Neural-network predictions for real and hypothetical materials (not simulated directly):

amorphous Si25.5B6.5Ti2.4O65.6 | ML-DFT-r2SCAN (remark: a learned potential made the glass) | static dielectric constant: 3.99
RhPt3Ba16 (Cmce), (110) slab | ML-r2SCAN+rVV10 | work function: 2.38 eV